{"compound": "Tm10La5Si2GeS15", "space_group": "C2/m", "method": "ML-r2SCAN+rVV10", "plasma frequency [eV]": 3.25}
{"compound": "TiPt3–AlP(110) interface", "method": "ML-r2SCAN with HSE06 band edges", "remark": "this method failed a lab check", "Schottky barrier to the conduction band [eV]": 0.79}